Estimated by a model fitted to DFT

With estimated r2SCAN+rVV10, we obtain for a film of Tl(0001) on HfSi2(101) (remark: this method has passed no lab check, and failed one on pairs that react) an ideal work of separation of 1.3 J m⁻². With estimated r2SCAN+rVV10, we obtain for the tetragonal Pa(101)/orthorhombic Nb2B3(010) interface an ideal work of separation of 4.4 J m⁻². With estimated r2SCAN+rVV10, we obtain for I-43d Y2C3(110) on I4/mmm Pr2O2Te(103) (remark: this method failed a lab check: work of separation) an ideal work of separation of 1.4 J m⁻². With estimated r2SCAN+rVV10, we obtain for the orthorhombic SrBi2Ta2O9(100)/orthorhombic NdScO3(101) interface an ideal work of separation of 2 J m⁻². With estimated r2SCAN+rVV10, we obtain for the orthorhombic ZrGe2(010)/tetragonal TaO2(110) interface an ideal work of separation of 1.9 J m⁻². Calculations on the trigonal Ni2In3(01-11)/trigonal SrMg2As2(0001) interface with estimated r2SCAN+rVV10 (remark: this method failed a lab check: work of separation) yield an ideal work of separation of 1 J m⁻². Calculations on a film of NiAl(110) on Re-terminated ReB2(0001) with estimated r2SCAN+rVV10 (remark: this method has passed no lab check, and failed one on pairs that react) yield an ideal work of separation of 4.5 J m⁻². Calculations on the cubic TaC(100)/cubic LaSn3(100) interface with estimated r2SCAN+rVV10 yield an ideal work of separation of 1.5 J m⁻².